Co2GaB [Cmcm] / ML-r2SCAN / ferromagnetic stabilization energy relative to the lowest competing magnetic order -8 meV per magnetic atom